Formula  Symmetry  Method  Remark  Result
amorphous Ag34Te66  -  ML-r2SCAN+rVV10  a learned potential made the glass  mass density (ρ) 7.04 g/cm3
(001)-oriented orthorhombic AlZn<sub>23</sub>Ni<sub>34</sub>NaGe<sub>5</sub> surface  Cmmm  ML-r²SCAN  -  energy of oxygen adsorption with the regularized-restored SCAN (r²SCAN) functional -0.14 eV
a-Ge<sub>29</sub>Sb<sub>9</sub>Se<sub>62</sub>  -  ML-r2SCAN+D3  a learned potential made the glass  predicted electronic band gap ignoring tail states 1.64 eV
Li5Ag2As  P4/mmm  ML-r2SCAN+rVV10  -  plasma frequency 4.92 eV
(101)-oriented tetragonal Ag<sub>3</sub>Hf surface  I4/mmm  ML-r²SCAN  -  E<sub>surf</sub> 1.50 J/m²
ScPt contact on aluminum antimonide (110)  -  ML-r²SCAN  -  interfacial energy 0.35 J/m²
a-C<sub>11</sub>N<sub>15</sub>Sc<sub>74</sub> (2.502 g/cc)  -  ML-r²SCAN  a learned potential made the glass  static dielectric constant 16.4
GdCu5  F-43m  ML-r²SCAN  -  predicted band-gap energy 0.00 eV
In0.8125Ga0.1875As/In0.5Al0.5As on GaAs0.5Sb0.5(001)  -  ML-HSE06 + spin-orbit coupling  this method failed a lab check  ΔE<sub>v</sub> (first layer relative to the second layer) 0.36 eV
amorphous Al56Ta38Sc6 oxide  -  ML-r²SCAN  a learned potential made the glass  predicted E<sub>g</sub> including tail states 3.86 eV
a-N<sub>13</sub>Ni<sub>6</sub>Pb<sub>19</sub>Zr<sub>62</sub>  -  ML-r²SCAN  a learned potential made the glass  energy of formation from the elements -0.53 eV/atom
dysprosium(0001)/hafnium germanate (001) interface  -  ML-r2SCAN+rVV10  this method failed a lab check  work of separation W<sub>sep</sub> 3.35 J/m²